Machine-learning estimates for known or invented materials (not first-principles results):

Task: estimate the ML-HSE06 result for Ca2LaFe2CrO8 (Pmc21, no. 26).
Answer: largest atomic magnetic moment 4.0 Bohr magnetons

Task: estimate the ML-HSE06 result for NCuAsO (P4/nmm, no. 129).
Answer: largest atomic magnetic moment 0.40 Bohr magnetons

Q: What does ML-r2SCAN give for Nd8Mg3Co14Ir42Pd9 (R-3m) (remark: 4f moments left out)?
A: The largest atomic magnetic moment is 2.07 Bohr magnetons.

Task: estimate the ML-r2SCAN result for beta-manganese orthogermanate.
Answer: largest atomic magnetic moment 4.1 Bohr magnetons

Q: What does ML-r2SCAN give for Hf3Zr14Sc14VSn4N2 (Pm, no. 6)?
A: The largest atomic magnetic moment is 2.04 Bohr magnetons.

Task: estimate the ML-r2SCAN result for CrNb11O6 (Cm, no. 8).
Answer: largest atomic magnetic moment 2.43 Bohr magnetons

Task: estimate the ML-r2SCAN+rVV10 result for Cu3NiSe5 (Cmcm, no. 63).
Answer: largest atomic magnetic moment 0.61 Bohr magnetons

Q: What does ML-r2SCAN+U give for Lu4Cu4Mn3FeSc4O20 (Cm, no. 8)?
A: The largest atomic magnetic moment is 4.0 Bohr magnetons.

Task: estimate the ML-r2SCAN+rVV10 result for SrOs4S3 (P1, no. 1).
Answer: largest atomic magnetic moment 0.312 Bohr magnetons

Task: estimate the ML-r2SCAN result for W4RhNi4Pt3 (Pmm2).
Answer: largest atomic magnetic moment 0.307 Bohr magnetons

Q: What does ML-r2SCAN+U give for ScFe7S12O48 (P-1, no. 2)?
A: The largest atomic magnetic moment is 4.1 Bohr magnetons.

Task: estimate the ML-PBEsol result for NaMn2AlSi18 (P-4, no. 81).
Answer: largest atomic magnetic moment 0.84 Bohr magnetons